Estimated by a model fitted to DFT

ML-estimated HSE06 hybrid DFT predicts that the (Te_O + V_Ge) complex in α-quartz germanium oxide [P3_121] (remark: shallow levels aren't counted) has a transition level above valence band (-1/-2) of 4.56 eV.

ML-estimated HSE06 hybrid DFT predicts that the (H_i + K_i) complex in o-hafnium dioxide [Pca2_1] has a binding energy (positive if they attract) (H_i(-1) + K_i(+1) → H_i–K_i(0)) of 0.49 eV.

ML-predicted HSE06 hybrid DFT predicts that Sc on Si's site next to Sn on Si's site in alpha-quartz SiO2 [P3221] (remark: shallow levels aren't counted) has a transition level above valence band (-1/-2) of 7.18 eV.

ML-HSE06 hybrid DFT gives Sn on Al's site next to interstitial Co in alpha-Al2O3 [R-3c] (remark: shallow levels aren't counted) a transition level above valence band (0/-1) of 6.89 eV.